Machine-learning estimates, not calculations

compound, theory, work of interfacial separation [J m-2]
ScB12 (111) (Fm-3m) deposited on Ta2GaC (0001) (P6_3/mmc), estimated r2SCAN+rVV10, 7.89